All results below come from a machine-learned surrogate that estimates what the named method would give; none is a calculation or measurement. Some random noise has been added.

The surrogate r2SCAN prediction for the interface segregation energy (referenced to the dopant inside the semiconductor, negative if the best interface site attracts it) of a single Na interstitial at the interface that Si(110) forms with HfN (rock salt) (remark: an idealized interface) is -0.49 eV.
In surrogate r2SCAN+rVV10, the interfacial work of separation (both surfaces relaxed, impurity retained by the one that binds it more strongly) associated with the Cr(110)/rock salt-type TaC(110) boundary decorated with 2/3 ML of F (remark: this method has passed no lab check, and failed one on pairs that react) is about 1.5 J/m².
Density functional theory with surrogate HSE06 puts the pair stabilization energy (energy saved by combining two neutral defects into a neutral complex) for germanium containing the Bi-on-Ge substitution and Pd at an interstitial site as nearest neighbours at about 0.01 eV.
The short answer is that the surrogate r2SCAN interfacial work of separation (both surfaces relaxed, impurity retained by the one that binds it more strongly) for Cu(001) in contact with rhombohedral oxyfluoride-type YOF(0001) across an interface containing 2.7e14 atoms/cm² of S (remark: not checked against measurements) is about 0.1 J/m².
Surrogate HSE06 cluster binding energy (isolated neutral vacancy and dopants minus the neutral cluster) for a vacancy whose nearest neighbours include three Be and one Bi in silicon: 7.0 eV.
If surrogate r2SCAN is used for N-ended tungsten carbide-type TaN(10-12) coated with Cu(111), with a sheet density of 3.9e14 N atoms per cm² at the boundary (remark: not checked against measurements), the resulting work of separation (relaxed, with the impurity staying on whichever surface gives the lower energy) is 1.0 J/m².
The entry for Sn(100) bonded to C49-type TiSi2(010) with F at a coverage of 0.38 ML in between (remark: this method has passed no lab check, and failed one on pairs that react) records the surrogate r2SCAN+rVV10 relaxed separation energy per unit area as 0.95 J/m².
Note that the surrogate HSE06 pairwise binding energy for the F-on-Ge substitution in the first coordination shell of the Zr_i defect in germanium (remark: all defects neutral) is 2.6 eV.
We report the surrogate HSE06 pair stabilization energy (energy saved by combining two neutral defects into a neutral complex) for BeO (P63mc) containing P substituting for O and a single As atom replacing O as nearest neighbours as about 2.6 eV.
For one Ga atom in place of a host Si atom at the junction of NiSi (MnP type) and SiGe(110) (remark: an idealized interface), the segregation energy (dopant energy at the best interface site minus that inside the semiconductor) at the surrogate r2SCAN level of theory is about -0.35 eV.
The defect-defect binding energy obtained with surrogate HSE06 for the first-neighbour pair formed by a single Cr atom replacing Zr and P occupying one Hf site in Hf0.5Zr0.5O2 in hafnia's polar orthorhombic form, with Hf and Zr in alternate (001) planes (remark: all defects neutral) is 4.55 eV.
What does surrogate HSE06 give for the trap binding energy (last interstitial only, all species neutral, positive if trapped) of the Na_i defect held at the N4V complex in Ge (Fd-3m)? 3.4 eV.
In this work, the relaxed separation energy per unit area for a layer of TiN(001) on a substrate of ZrO2(100) (polar orthorhombic hafnia structure) with an amount of O equivalent to 1/3 ML sandwiched between them (remark: not checked against measurements) at the surrogate r2SCAN level is 1.6 J/m2.
